monoclinic InIrF6 (space group #12) | ML-r2SCAN+rVV10 | bulk modulus B0 48.7 GPa
tetragonal CaMg3Pd4 (space group #123) | ML-DFT-r2SCAN | bulk modulus B0 86 GPa